None of the values below was calculated or measured; each is a machine-learned estimate of what the named method would yield. Some random noise has been added.

Within the ML-predicted HSE06 approximation, the sequential binding energy (energy with which the preformed neutral cluster holds one further neutral interstitial) for the complex formed when interstitial Ru joins a single ZnV defect in silicon takes the value about 3.24 eV.
According to ML-predicted HSE06, the neutral-pair binding energy for Hf substituting for Ge directly beside an extra Zn atom between lattice sites in SiGe, ordered as zinc blende (the real alloy is random) equals 1.3 eV.
Within the ML-predicted r2SCAN approximation, the segregation energy for Ga substituting for Si at the boundary between SiGe(001) and a film of Pt (fcc) (remark: an idealized interface) takes the value -0.3 eV.
The ML-predicted r2SCAN result for the relaxed adhesion energy (work per area to split the interface, minimized over which surface keeps the impurity) of the Rh(111)/PtCoO2(01-12) (delafossite structure) junction incorporating S impurities at 1.2e15 cm⁻² (remark: not checked against measurements) is 0.5 J/m².
